# Machine-learning estimates for known or invented materials

Task: estimate the ML-r²SCAN result for Cu₅Pd₆Ge (Immm).
Answer: formation energy -0.24 eV/atom

Q: What does ML-HSE06+SOC give for the junction between AlGaN (Al content 18.75%) and CdZnO (Cd content 6.25%) (substrate: GaN(0001)) (remark: this method failed a lab check)?
A: The conduction-band offset (Cd₀.₀₆₂₅Zn₀.₉₃₇₅O minus Al₀.₁₈₇₅Ga₀.₈₁₂₅N) is -0.77 eV.

Task: estimate the ML-r²SCAN result for Bi₃AsS₃(112̄0) surface (R3m).
Answer: surface formation energy 0.45 J/m2

Task: estimate the ML-r2SCAN with hybrid band edges result for a-Hf₀.₇La₀.₃O₁.₅₉N₀.₁₈ in contact with Si₃Ge (remark: a learned potential made the glass; this method failed a lab check).
Answer: CBO (Hf₀.₇La₀.₃O₁.₅₉N₀.₁₈ relative to Si₃Ge) 1.80 eV

Task: estimate the ML-r²SCAN result for Si₄Te₅Se₃ (I4̄).
Answer: average electron effective mass 0.89 m_0

Task: estimate the ML-r2SCAN+rVV10 result for MoRbO₂F (P3₁21).
Answer: formation energy -2.43 eV/atom

Q: What does ML-HSE give for Nb3SBr4I3 (P3m1)?
A: The estimated VBM–CBM gap is 1.51 eV.

Q: What does ML-HSE give for Li on Ca's site in Ca2Al2Hf2O9 (Pbcn) (remark: further charges may be stable)?
A: The E(0/-) - E_VBM is 0.88 eV.

Task: estimate the ML-r²SCAN result for FeLiGe (P6̄2m).
Answer: modulus of rigidity (G) 43.6 GPa

Q: What does ML-r2SCAN with HSE06 band edges give for Zr₂Ag in contact with Ge(110) (remark: this method failed a lab check)?
A: The E_c − E_F at the interface is 0.57 eV.

Q: What does ML-GGA-PBEsol give for Pb₈Au₂Pd₆CoZr₈(100) surface (P4̄2m)?
A: The surface formation energy is 1.42 J/m2.

Q: What does ML-HSE give for a N atom occupying an O lattice site (NO) in CuBiO₂ (P2₁/m) (remark: further charges may be stable)?
A: The E(0/-) - E_VBM is 0.37 eV.

Task: estimate the ML-r²SCAN result for Ni₁₇Hf₂(123̄2) surface (R3̄m).
Answer: surface formation energy 2.42 J/m2

Q: What does an ML model of a learned potential give for amorphous Ti-Ga-O-N (cation ratio Ti:Ga = 62:38, N/(N+O) = 0.06)?
A: The ρ_mass is 4.42 g/cm^3.

Task: estimate the ML-HSE result for a N atom occupying an O lattice site (N_O) in SbO₅V (P2₁2₁2₁) (remark: further charges may be stable).
Answer: E(0/-) - E_VBM 2.21 eV

Q: What does ML-r2SCAN+rVV10 give for the Cd_Na + Na_Cd antisite pair in SnCdNa₂Te₄ (I4̄2m) (charge: 0)?
A: The antisite pair formation energy (nearby sites) is 0.34 eV.

Task: estimate the ML-r²SCAN result for Sm(HCO₂)₃ (R3m).
Answer: average electron effective mass 1.37 m_0

Q: What does ML-r2SCAN with hybrid band edges give for a-Ti₀.₆Ca₀.₄O₁.₆ in contact with 4H-SiC (remark: a learned potential made the glass; this method failed a lab check)?
A: The CBO (Ti₀.₆Ca₀.₄O₁.₆ relative to 4H-SiC) is -0.27 eV.

Q: What does ML-r²SCAN give for Pb₃Sc₂Cu₃(101̄0) surface (P6₃/mcm)?
A: The surface formation energy is 0.69 J/m2.

Task: estimate the ML-r2SCAN with HSE06's shift result for amorphous Zn–Te (22 at.% Zn and 78 at.% Te) (remark: a learned potential made the glass; this method failed a lab check).
Answer: estimated Tauc gap 0.72 eV

Q: What does ML-r²SCAN give for La11Mg9Ni4 (Cmmm)?
A: The formation energy is -0.16 eV/atom.

Task: estimate the ML-r2SCAN+rVV10 result for amorphous As–Te–Se (41 at.% As, 25 at.% Te and 34 at.% Se) (remark: a learned potential made the glass).
Answer: E-modulus 16.8 GPa

Q: What does ML-r2SCAN with HSE06 band edges give for a Nb atom occupying a Ti lattice site (NbTi) in TiFeO₃ (Pbam) (remark: further charges may be stable)?
A: The E(+/0) - E_VBM is 1.84 eV.

Q: What does ML-HSE give for a missing N atom (VN) in HfGe₂N₄ (R3̄m) (remark: further charges may be stable)?
A: The E(+/0) - E_VBM is 2.24 eV.

Q: What does ML-r2SCAN+rVV10 give for Mg(NO3)2 (Pca21)?
A: The average LTC at 300 K excluding isotope scattering, from r2SCAN Boltzmann transport calculations is 1.61 W m-1 K-1.

Q: What does ML-r²SCAN give for TiIn₄O₈(100) surface (C2/m) (from the bulk band edges)?
A: The E_vac − E_VBM is 7.13 eV.

Task: estimate the ML-r2SCAN+rVV10 result for amorphous Sn66Ga18Ge16 oxide (remark: a learned potential made the glass).
Answer: E-modulus 119 GPa

Task: estimate the ML-HSE result for CrGa₇Al₈O₂₄ (P1̄).
Answer: estimated VBM–CBM gap 5.14 eV

Q: What does ML-r²SCAN give for Zr2CuSn (P4/mmm)?
A: The plasma frequency ω_p is 3.92 eV.

Task: estimate the ML-r²SCAN result for Au₂Sn₃Al₃ScSr (I4mm).
Answer: modulus of rigidity (G) 27.4 GPa

Task: estimate the ML-RPBE result for Bi₃Mg(101̄0) surface (P3̄m1).
Answer: RPBE adsorption energy of O 0.04 eV

Q: What does ML-r2SCAN+rVV10 with HSE06 band edges give for the VN(100)/ML phosphorene junction (remark: this method failed a lab check)?
A: The E_c − E_F at the interface is 0.21 eV.